cubic NaCl (100)/TiO2 (101) [P42/mnm] stack
functional: ML-r2SCAN+rVV10
remark: this method failed a lab check
interfacial work of separation: 0.50 J m⁻²